compound, theory, interface dipole [eV]
Pm-3m Mg3NF3(100) on P-4m2 CdBeTe2(100) [zincblende (110)], ML-r²SCAN+rVV10, -1.54
InI(010)/AlAs(110) junction, ML-r²SCAN+rVV10, -0.98
K2O(110)/Mg3Sb2(0001) junction, ML-r²SCAN+rVV10, -2.51
"Os(0001)/Ar(111) junction, lattice match 4", ML-r²SCAN+rVV10, 0.52
PbSe(100)/Ag2BaS2(10-11) junction, ML-r²SCAN+rVV10, 0.32
TiW(110) [bcc (110)]/LiAlGe(110) junction, ML-r²SCAN+rVV10, 0.93
MgAl2O4(100)/CaH2(001) junction, ML-r²SCAN+rVV10, 2.14
LaMg3(110)/SnO(001) junction, ML-r²SCAN+rVV10, -0.19
HoTl(100)/Cu2CdGeTe4(110) junction, ML-r²SCAN+rVV10, -1.41
NbTe2(10-1)/CaSO4(010) junction, ML-r²SCAN+rVV10, 0.03
Al(100)/BaO(100) junction, ML-r²SCAN+rVV10, 3.04
PbBi2S4(100)/Ca2Pt3O8(0001) junction, ML-r²SCAN+rVV10, 1.37
"F-43m BAs(110) on P21/c TaON(100), fit 2", ML-r²SCAN+rVV10, 0.07
FeGa3(111)/CuBS2(101) junction, ML-r²SCAN+rVV10, -0.15
RuSi(100)/BaSnO3(100) junction, ML-r²SCAN+rVV10, 0.56
YGa2(10-11)/Sr3P2O8(0001) junction, ML-r²SCAN+rVV10, 2.50